## CaMgAsF (space group P4/nmm), absolute temperature 300 K
ML-r2SCAN results
isotopically pure lattice thermal conductivity: 4.1 W/(m K)

## Zn$_{4}$VS$_{5}$(10$\bar{2}$) surface (space group P1), from the bulk band edges
ML-HSE06 results
ionization potential: 5.73 eV